Estimated by a model fitted to DFT

| compound | method | remark | interface separation energy [J/m²] |
|---|---|---|---|
| strontium hafnate (010) (Pnma) deposited on Pb₂OClF (010) (Cmme) | estimated r2SCAN+rVV10 | - | 0.6 |
| Nb₃Te₄ (101̄0) (P6₃/m) deposited on calcium pyroniobate (110) (Fd3̄m) | estimated r2SCAN+rVV10 | this method failed a lab check: work of separation | 1.3 |
| I41/amd Sn(110) on Fm-3m Li3Sb(111) | estimated r2SCAN+rVV10 | this method failed a lab check: work of separation | 0.7 |
| TiRe (110) (Pm3̄m) deposited on LiGa (110) (Fd3̄m) | estimated r2SCAN+rVV10 | - | 3.5 |
| nickel (100) (Fm3̄m) deposited on titanium ditelluride (0001) (P3̄m1) | estimated r2SCAN+rVV10 | - | 1.7 |
| palladium (100) (Fm3̄m) deposited on molybdenum disulfide (0001) (P6₃/mmc) | estimated r2SCAN+rVV10 | this method failed a lab check: work of separation | 1.7 |
| antimony selenide (100) (Pnma) deposited on bismuth oxyiodide (001) (P4/nmm) | estimated r2SCAN+rVV10 | - | 0.2 |
| disilicon dinitride oxide (110) (Cmc2₁) deposited on aluminum nitride (112̄0) (P6₃mc) | estimated r2SCAN+rVV10 | - | 3.4 |
| vanadium aluminum carbide (0001) (P6₃/mmc) deposited on HfW₂ (111) (Fd3̄m) | estimated r2SCAN+rVV10 | - | 5.6 |
| tantalum carbide (100) (Fm3̄m) deposited on Sr₃SiO (010) (Pnma) | estimated r2SCAN+rVV10 | this method failed a lab check: work of separation | 1.3 |
| SrMg (100) (Pm3̄m) deposited on titanium hydride (112) (I4/mmm) | estimated r2SCAN+rVV10 | - | 1.6 |
| P63/mmc TiSe(10-10) on Fm-3m PbSe(100) | estimated r2SCAN+rVV10 | this method failed a lab check: work of separation | 0.4 |
| ruthenium diboride (110) (Pmmn) deposited on scandium diboride (0001) (P6/mmm) | estimated r2SCAN+rVV10 | - | 4.6 |
| Im-3m Mo(100) on P21/m Ta2Se3(10-1) | estimated r2SCAN+rVV10 | - | 2.1 |
| Fm-3m NiSi2(110) on Im-3m Mo(100) | estimated r2SCAN+rVV10 | - | 4.3 |
| lutetium monosulfide (100) (Fm3̄m) deposited on KSnAs (101̄0) (P6₃mc) | estimated r2SCAN+rVV10 | this method failed a lab check: work of separation | 0.8 |